| Compound | Symmetry | System | Theory | Tensile surface stress averaged over directions [N/m] |
|---|---|---|---|---|
| La3Sb2As4 | No. 12 | (001) surface | ML-r2SCAN+rVV10 | 0.39 |
| SrCa2Ga2Ge | Cmcm | (001) surface | ML-r2SCAN | 0.60 |
| OsMgO4 | No. 57 | (001) surface | ML-r2SCAN | 0.00 |
| Sr2AuSi3 | Fmmm | (111) surface | ML-r2SCAN | 0.20 |
| Ti2SrO5 | No. 55 | (111) surface | ML-r2SCAN | 0.72 |
| YSr2GeTe4Se5 | No. 1 | (100) surface | ML-r2SCAN | 0.37 |
| ZrScRhS4 | No. 74 | (101) surface | ML-r2SCAN | -0.14 |
| TiAc2O5 | No. 87 | (121) surface | ML-r2SCAN | 1.14 |
| FePt | P4/mmm | (221) surface | ML-r2SCAN | 2.20 |
| SnHgAg2Se2S2 | No. 42 | (010) surface | ML-r2SCAN+rVV10 | 0.33 |
| Ag6IrY2 | No. 225 | (110) surface | ML-r2SCAN | 1.11 |
| CoBaSi | No. 187 | (0001) surface | ML-r2SCAN | 0.57 |
| HgAgGeS3 | No. 9 | (110) surface | ML-r2SCAN | 0.06 |
| Si6O11 | P-1 | (010) surface | ML-r2SCAN+U | 0.42 |
| Mg2SSe | Cm | (010) surface | ML-r2SCAN+rVV10 | 0.11 |
| GeTi2O5 | No. 63 | (023) surface | ML-r2SCAN | 1.48 |